Task: estimate the ML-DFT (r2SCAN) result for CoAlAu [I4/mmm, no. 139].
Answer: ρ_calc 11.2 g/cm³

Task: estimate the ML-DFT (r2SCAN) result for Mg5Rh6Ge [Immm, no. 71].
Answer: plasmonic quality factor −ε1/ε2 at 633 nm 0.22

Q: What does ML-r2SCAN+rVV10 give for Cu2Ag2Mo6Se3S11 [P31m]?
A: The elastic modulus is 82 GPa.

Q: What does ML-DFT (r2SCAN) give for LiMg2Pt [Fm-3m]?
A: The lowest plasmon frequency is 7.6 eV.

Task: estimate the ML-hybrid DFT (HSE06) result for Ca2ZnSbN [P21/m, no. 11].
Answer: real part of the refractive index 2.86

Task: estimate the ML-DFT (r2SCAN) result for Ta9V4Ir2Pd10W [R3, no. 146].
Answer: modulus of the electron spin polarization P(EF) 0.8 %

Q: What does ML-DFT (r2SCAN) give for SrRh2Ga2 [Fddd, no. 70]?
A: The stiffness matrix element C13 is 70 GPa.

Task: estimate the ML-DFT (LDA) result for Nb5S8 [C2/m].
Answer: mean atomic volume 17.6 Å^3/atom

Task: estimate the ML-r2SCAN+U result for Ca2Cu2O7 [Fd-3m].
Answer: largest site-resolved magnetic moment 0.66 μ_B

Q: What does ML-hybrid DFT (HSE06) give for Sr3CaGe2O6 [P-3m1, no. 164]?
A: The electronic polarizability is 22.6 Å³ per formula unit.

Q: What does ML-DFT (r2SCAN) give for LaPdCuGe [F-43m, no. 216]?
A: The absorptive part of the interband relative permittivity at 1 eV is 28.8.

Q: What does ML-DFT (r2SCAN) give for a (010)-oriented ordered Ba0.5Sr0.5AlGaO3F2 surface [P-1, no. 2]?
A: The predicted energy gap at the surface is 4.64 eV.